# Machine-learning estimates for possibly hypothetical materials

At the ML model of a dielectric-dependent hybrid+SOC level, a β-Al1.25In0.5Ga0.25O3/β-(Al0.75Ga0.25)2O3 heterostructure (substrate: β-Ga2O3(010)) (remark: this method failed a lab check) shows a CBO (β-Al1.5Ga0.5O3 relative to β-Al1.25In0.5Ga0.25O3) of 1.07 eV.
According to an ML model of a dielectric-dependent hybrid+SOC, a La0.5Bi0.5ScO3/SrSnO3 heterostructure (substrate: AgTaO3(001)) (remark: this method failed a lab check) has a CBO (SrSnO3 relative to La0.5Bi0.5ScO3) of -0.78 eV.
According to an ML model of a dielectric-dependent hybrid+SOC, an AgTa0.5Nb0.5O3/Ba0.5Ca0.5SnO3 heterostructure (substrate: AgNbO3(001)) (remark: this method failed a lab check) has a CBO (Ba0.5Ca0.5SnO3 relative to AgTa0.5Nb0.5O3) of 0.38 eV.
At the ML model of a dielectric-dependent hybrid+SOC level, a Ca0.5Pb0.5SnO3/PbTiO3 heterostructure (substrate: CaHf0.25Sn0.75O3(001)) (remark: this method failed a lab check) shows a CBO (PbTiO3 relative to Ca0.5Pb0.5SnO3) of -0.66 eV.
According to an ML model of a dielectric-dependent hybrid+SOC, a β-(In0.125Ga0.875)2O3/β-Al0.25In0.25Ga1.5O3 heterostructure (substrate: β-Al0.25Ga1.75O3(001)) (remark: this method failed a lab check) has a CBO (β-Al0.25In0.25Ga1.5O3 relative to β-In0.25Ga1.75O3) of 0.17 eV.
At the ML model of a dielectric-dependent hybrid+SOC level, a LaScO3/LaGa0.5In0.5O3 heterostructure (substrate: SrSnO3(001)) (remark: this method failed a lab check) shows a CBO (LaGa0.5In0.5O3 relative to LaScO3) of -0.95 eV.
At the ML model of a dielectric-dependent hybrid+SOC level, NaTa0.25Sb0.75O3/AgNbO3 on LaAlO3(001) (remark: this method failed a lab check) shows a CBO (AgNbO3 relative to NaTa0.25Sb0.75O3) of -0.99 eV.
According to an ML model of a dielectric-dependent hybrid+SOC, AgNbO3/Ba0.5Sr0.5TiO3 on LaGaO3(001) (remark: this method failed a lab check) has a CBO (Ba0.5Sr0.5TiO3 relative to AgNbO3) of 0.57 eV.
At the ML model of a dielectric-dependent hybrid+SOC level, a Ba0.5Pb0.5Hf0.5Ti0.5O3/KNbO3 heterostructure (substrate: LaScO3(001)) (remark: this method failed a lab check) shows a CBO (KNbO3 relative to Ba0.5Pb0.5Hf0.5Ti0.5O3) of -1.22 eV.
According to an ML model of a dielectric-dependent hybrid+SOC, Ba0.5Sr0.5HfO3/La0.5Y0.5Al0.5Lu0.5O3 on SrZrO3(001) (remark: this method failed a lab check) has a CBO (La0.5Y0.5Al0.5Lu0.5O3 relative to Ba0.5Sr0.5HfO3) of 1.19 eV.
At the ML model of a dielectric-dependent hybrid+SOC level, BiScO3/AgNbO3 on LaScO3(001) (remark: this method failed a lab check) shows a CBO (AgNbO3 relative to BiScO3) of -1.13 eV.
According to an ML model of a dielectric-dependent hybrid+SOC, a KTa0.5Nb0.5O3/BaHf0.75Sn0.25O3 heterostructure (substrate: Ba0.5Sr0.5Zr0.5Ti0.5O3(001)) (remark: this method failed a lab check) has a CBO (BaHf0.75Sn0.25O3 relative to KTa0.5Nb0.5O3) of 2.68 eV.